# Learned estimates of DFT results (not first-principles results)

ML-PBEsol+U gives NbYSm₃La₃O₁₄ (space group #123) a total (electronic + ionic) dielectric constant of 24.0.
ML-PBEsol gives a (100)-oriented RbGe₃Te₄ surface (space group #65) a γ_surf of 0.17 J/m^2.
ML-r2SCAN predicts that SnBe₂Cs₂F₈ (space group #166) has a conduction-band effective mass of 1.64 m0.
ML-r2SCAN+rVV10 with HSE06 band edges gives the Ti(0001)/Y₂SiO₅(001) (X2 oxyorthosilicate type) interface a barrier height ΦBn of 2.07 eV.